| formula | symmetry | case | theory | remark | result |
|---|---|---|---|---|---|
| As2S3 | P-1 | (212) surface, from the bulk band edges | ML-r2SCAN+rVV10 | - | ionization energy 5.94 eV |
| Ba₆Pa₃B₂P₁₁ | P1̄ | - | ML-r2SCAN+rVV10 | - | static relative permittivity 22.8 |
| CdIn₂Ag₂HgTe₆ | P1 | - | ML-G0W0 with spin-orbit coupling | - | estimated bandgap 0.82 eV |
| Sr₄Cu₂S₇ (strontium copper sulfide) | P2₁/c | - | ML-r2SCAN+U | - | shear modulus 26.8 GPa |
| Ni₂Ga₂Si (nickel gallium silicide) | P3̄m1 | - | ML-r2SCAN meta-GGA | - | Drude plasma frequency 5.51 eV |
| Ba₃La₂O₅Se | P4/mmm | (112) slab, from the bulk band edges | ML-r2SCAN meta-GGA | - | ionization energy 2.71 eV |
| Bi2PdO4 | P4/ncc | (110) surface, from the bulk band edges | ML-r2SCAN meta-GGA | - | ionization energy 3.44 eV |
| InP(110) contacted by Cr₂AlC(101̄0) | - | - | ML-r2SCAN+rVV10 with HSE06 band edges | this method failed a lab check | n-type Schottky barrier height 0.22 eV |
| MoAs₂ (molybdenum diarsenide) | Cmc2₁ | (100) slab | ML-RPBE | - | energy of adsorption of CH₃ (GGA-RPBE) 0.75 eV |
| amorphous SiO₂/HfO₂ gate stack with 75% Ti–25% Dy oxide dipole layer | - | - | ML-r2SCAN meta-GGA | a learned potential made the glass; this method failed a lab check; the HfO2 is largely crystalline | ΔVT -0.125 V |
| CaCuSi (calcium copper silicide) | P6₃/mmc | (101̄0) slab | ML-RPBE | - | energy of adsorption of CH₃ (GGA-RPBE) 0.36 eV |
| NaInSnSe₄ (sodium indium tin selenide) | R3c | - | ML-HSE06 hybrid DFT | - | estimated bandgap 1.91 eV |